Estimates for ideal, clean interfaces

Pd16S7(110) [I-43m]/PdHg(111) [P4/mmm]
functional: ML-estimated r2SCAN+rVV10
separation work: 2.7 J/m2

P63mc AlN(10-10) on R-3 MnTiO3(10-14)
functional: ML-estimated r2SCAN+rVV10
separation work: 2 J/m2

P2/c YTaO4(11-1) on Cmc21 Ag2GeS3(100)
functional: ML-estimated r2SCAN+rVV10
separation work: 0.4 J/m2

Fm-3m Co(100) on I-42d AgInTe2(110)
functional: ML-estimated r2SCAN+rVV10
remark: this method failed a lab check: work of separation
separation work: 1.9 J/m2

Ta3AlC2(0001) [P6_3/mmc]/TiRu(100) [Pm-3m]
functional: ML-estimated r2SCAN+rVV10
separation work: 5.5 J/m2

TiN(100) [Fm-3m]/MgI2(0001) [P-3m1]
functional: ML-estimated r2SCAN+rVV10
remark: this method failed a lab check: work of separation
separation work: 0.3 J/m2

YSi2(001) [I4_1/amd]/KCl(100) [Fm-3m]
functional: ML-estimated r2SCAN+rVV10
remark: this method failed a lab check: work of separation
separation work: 0.3 J/m2

Cmcm V2B3(111) on Fm-3m Ag(110)
functional: ML-estimated r2SCAN+rVV10
separation work: 2.2 J/m2

Al(110) [Fm-3m]/CuRhO2(01-12) [R-3m]
functional: ML-estimated r2SCAN+rVV10
remark: this method failed a lab check: work of separation
separation work: 2.6 J/m2

Fe(110) [Im-3m]/MoP(0001) [P-6m2]
functional: ML-estimated r2SCAN+rVV10
separation work: 5.1 J/m2

NbRh3(100) [Pm-3m]/BN(0001) [P6_3/mmc]
functional: ML-estimated r2SCAN+rVV10
remark: this method failed a lab check: work of separation
separation work: 0.8 J/m2

Fd-3m LiGa(110) on Im-3m Li(111)
functional: ML-estimated r2SCAN+rVV10
separation work: 1.3 J/m2

Rh(001) on MgSiN2(100) (β-NaFeO2 structure)
functional: ML-estimated r2SCAN+rVV10
remark: this method failed its lab check
ideal work of separation (W_sep): 2.9 J/m2

Mg(10-11) [P6_3/mmc]/KH(100) [Fm-3m]
functional: ML-estimated r2SCAN+rVV10
remark: this method failed a lab check: work of separation
separation work: 0.4 J/m2

FeCo(110) [Pm-3m]/MoS2(0001) [P6_3/mmc]
functional: ML-estimated r2SCAN+rVV10
remark: this method failed a lab check: work of separation
separation work: 1.4 J/m2

GaP(110) [F-43m]/GeSe(001) [Pnma]
functional: ML-estimated r2SCAN+rVV10
separation work: 0.5 J/m2

Ca(111) on MoN(0001) (δ-MoN structure)
functional: ML-estimated r2SCAN+rVV10
remark: this method has passed no lab check, and failed one on pairs that react
ideal work of separation (W_sep): 3.5 J/m2

ThRh3(110) [Pm-3m]/LiZnP(110) [F-43m]
functional: ML-estimated r2SCAN+rVV10
remark: this method failed a lab check: work of separation
separation work: 3.2 J/m2

TaB2(0001) [P6/mmm]/Ac(100) [Fm-3m]
functional: ML-estimated r2SCAN+rVV10
separation work: 3.1 J/m2

Bi12SiO20(110) [I23]/LiTa3O8(110) [C2/c]
functional: ML-estimated r2SCAN+rVV10
separation work: 0.5 J/m2

MgMoN2(10-12) [P6_3/mmc]/NiO(100) [Fm-3m]
functional: ML-estimated r2SCAN+rVV10
separation work: 1.3 J/m2

NiAl(111) [Pm-3m]/RuAl2(001) [Fddd]
functional: ML-estimated r2SCAN+rVV10
remark: this method failed a lab check: work of separation
separation work: 3.4 J/m2

CuAl2(101) [I4/mcm]/RbLuS2(10-14) [R-3m]
functional: ML-estimated r2SCAN+rVV10
remark: this method failed a lab check: work of separation
separation work: 0.7 J/m2

Co2Si(001) [Pnma]/AuSn(0001) [P6_3/mmc]
functional: ML-estimated r2SCAN+rVV10
separation work: 2.8 J/m2